Surrogate-model predictions

| compound | symmetry | system | method | result |
|---|---|---|---|---|
| cadmium fluorosulfate | P3̄ | - | ML-r2SCAN+U+rVV10 | lattice vibrational free energy at 1000 K -206 meV/atom |
| Ag₂SrZnS₂F₂ | P4mm | - | ML-r²SCAN | characteristic Debye temperature Θ 286 K |
| Al₇HfLa₂ | P4mm | - | ML-r²SCAN | interband part of Im ε(ω) at a photon energy of 1.5 eV 31.6 |
| Sc₃LaC₂Se₂ | P3m1 | - | ML-r²SCAN | reflectance at the dip 30.5 % |
| SbCo₂ | P6₃/mmc | - | ML-r²SCAN | energy of the lowest plasmon mode 18.0 eV |
| InY₂Te₄ | P3m1 | neutral point defect V_{Y}, Y-rich | ML-r²SCAN | defect formation energy without geometry optimisation 5.2 eV |
| Ca4Cd3H14 | R3m | - | ML-DD-r2SCANH | smallest vertical gap relative to the band gap Eg, both from DD-r2SCANH 0.256 eV |
| F-43m CdS(100) on Fm-3m LiI(110) | - | - | ML-r2SCAN+rVV10 | interface dipole barrier 0.05 eV |
| PdTi₃P | I4/mcm | - | ML-r²SCAN | lowest plasma frequency ωp 2.03 eV |
| Sn₇MnO₁₆ | R3̄ | - | ML-r2SCAN+U | logarithmic volume derivative of the magnetic moment 0.42 |
| MnHBr3 | P-1 | - | ML-r2SCAN+U+rVV10 shifted to the HSE06 gap | V-number 28.7 |
| YCa₂C₆ | C2/m | - | ML-r²SCAN | average elastic wave velocity vm 4.14 km s⁻¹ |
| Ga₂AgLa₆ | P2₁/m | - | ML-r²SCAN | electrical resistivity times electron mean free path (ρ·λ) for transport along the best axis 29.5 ×10⁻¹⁶ Ω m² |
| Pd₂Mg₃Y₂ | C2/m | - | ML-r²SCAN | −Re(ε)/Im(ε) at a wavelength of 633 nm 0.80 |
| In2RuO | R3m | - | ML-r²SCAN | characteristic Debye temperature Θ 284 K |
| Os₃Zr₃Si | C2/m | - | ML-r²SCAN | total DOS at the Fermi energy 0.569 per eV per atom |